Surrogate-model predictions

[surrogate r2SCAN+rVV10] film of RbI(100) on polar orthorhombic ZrO₂(100): separation work = 0.45 J/m2
[surrogate r2SCAN+rVV10] film of IrO₂(110) on NiAl(110): separation work = 3 J/m2
[surrogate r2SCAN+rVV10] P4/nmm BiOBr(001) on Fm-3m AgBr(100): separation work = 0.47 J/m2
[surrogate r2SCAN+rVV10] Pb(001) on top of WSi-terminated W₅Si₃(110) (remark: this method has passed no lab check, and failed one on pairs that react): ideal work of separation (W_sep) = 2.08 J/m2
[surrogate r2SCAN+rVV10] film of TlBiTe₂(0001) on Bi₂O₂Te(101): separation work = 0.34 J/m2
[surrogate r2SCAN+rVV10] film of Sb(0001) on InAs(111)A (remark: this method failed a lab check: work of separation): separation work = 0.45 J/m2
[surrogate r2SCAN+rVV10] film of SrHfO₃(101) on AgIn₅Se₈(001): separation work = 0.69 J/m2
[surrogate r2SCAN+rVV10] film of V(100) on rhombohedral InSe(0001) (remark: this method failed a lab check: work of separation): separation work = 1.84 J/m2